Estimated by a model fitted to DFT

crystal, theory, remark, ideal work of separation [J m-2]
TiSe₂(0001) [P3̄m1]/ZnTe(100) [F4̄3m] stack, ML-estimated r2SCAN+rVV10, this method failed a lab check: work of separation, 0.35
Cu(111) [Fm3̄m]/YB₆(111) [Pm3̄m] stack, ML-estimated r2SCAN+rVV10, -, 2.28
TiB₂(101̄2) [P6/mmm]/NbPd₃(001) [I4/mmm] stack, ML-estimated r2SCAN+rVV10, -, 4.45
Ni₃Sn₄(001) [C2/m]/Mo₃Si(110) [Pm3̄n] stack, ML-estimated r2SCAN+rVV10, -, 3.66
Ti₉Se₂(010) [Pbam]/Co(101̄1) [P6₃/mmc] stack, ML-estimated r2SCAN+rVV10, -, 3.29
MoP(101̄0) [P6̄m2]/La₂SiO₅(100) [P2₁/c] stack, ML-estimated r2SCAN+rVV10, this method failed a lab check: work of separation, 0.98
Zr(0001) [P6₃/mmc]/Fe(100) [Im3̄m] stack, ML-estimated r2SCAN+rVV10, -, 4.8
Sb(011̄5) [R3̄m]/NaH(100) [Fm3̄m] stack, ML-estimated r2SCAN+rVV10, this method failed a lab check: work of separation, 0.29
YSi₂(101) [I4₁/amd]/Cu(111) [Fm3̄m] stack, ML-estimated r2SCAN+rVV10, -, 2.41
TiSi(001) [Pnma]/ZnSiN₂(100) [Pna2₁] stack, ML-estimated r2SCAN+rVV10, this method failed a lab check: work of separation, 2.12
CoSi(100) [P2₁3]/SrHg(110) [Pm3̄m] stack, ML-estimated r2SCAN+rVV10, -, 2.02
Fd-3m PrMg2(110) on Cc Cu2GeS3(010), ML-estimated r2SCAN+rVV10, this method failed a lab check: work of separation, 2.26
W(110) [Im3̄m]/FeS₂(100) [Pa3̄] stack, ML-estimated r2SCAN+rVV10, this method failed a lab check: work of separation, 2.97
Nb₂Se₃(101̄) [P2₁/m]/Mo₅Ge₃(110) [I4/mcm] stack, ML-estimated r2SCAN+rVV10, -, 1.44
Fm-3m Al(111) on R3c Ag3AsSe3(11-20), ML-estimated r2SCAN+rVV10, this method failed a lab check: work of separation, 1.19
MoTe₂(001) [P2₁/m]/SrCaGe(100) [Pnma] stack, ML-estimated r2SCAN+rVV10, this method failed a lab check: work of separation, 0.79
Ta(110) [Im3̄m]/CdSiAs₂(110) [I4̄2d] stack, ML-estimated r2SCAN+rVV10, this method failed a lab check: work of separation, 2.93
BaS₃(101) [P4̄2₁m]/Se(101̄0) [P3₁21] stack, ML-estimated r2SCAN+rVV10, -, 0.33
Re(0001) [P6₃/mmc]/Hf₅Si₃(0001) [P6₃/mcm] stack, ML-estimated r2SCAN+rVV10, -, 4.29
Au(100) [Fm3̄m]/Sr₃V₂O₈(0001) [R3̄m] stack, ML-estimated r2SCAN+rVV10, this method failed a lab check: work of separation, 0.58
YGe(010) [Cmcm]/InAs(110) [F4̄3m] stack, ML-estimated r2SCAN+rVV10, this method failed a lab check: work of separation, 1.39
P63/mmc Zr(10-10) on R-3m PtCoO2(01-12), ML-estimated r2SCAN+rVV10, -, 4.36
HoRh(100) [Pm3̄m]/TaRu(101) [P4/mmm] stack, ML-estimated r2SCAN+rVV10, -, 4.27
W(110) [Im3̄m]/NaF(100) [Fm3̄m] stack, ML-estimated r2SCAN+rVV10, this method failed a lab check: work of separation, 0.33
P63/mmc Ta2GaC(0001) on Fm-3m Al(110), ML-estimated r2SCAN+rVV10, -, 3.81
TmTl(110) [Pm3̄m]/Bi₂Te₂S(0001) [R3̄m] stack, ML-estimated r2SCAN+rVV10, this method failed a lab check: work of separation, 1.12
PdGe(011) [Pnma]/Pd₄S(110) [P4̄2₁c] stack, ML-estimated r2SCAN+rVV10, -, 3.09
YRh₂(110) [Fd3̄m]/Ir₂Si(010) [Pnma] stack, ML-estimated r2SCAN+rVV10, -, 4.39
I4/mmm In(001) on P63/mmc Pm(0001), ML-estimated r2SCAN+rVV10, -, 2.1
Pd₂Si(112̄1) [P6̄2m]/TiAl₃(101) [I4/mmm] stack, ML-estimated r2SCAN+rVV10, -, 3.59
Nb₅N₆(0001) [P6₃/mcm]/Bi₂Te₂Se(0001) [R3̄m] stack, ML-estimated r2SCAN+rVV10, this method failed a lab check: work of separation, 1.47
Pm-3m LaB6(111) on R-3m Sb(0001), ML-estimated r2SCAN+rVV10, -, 0.59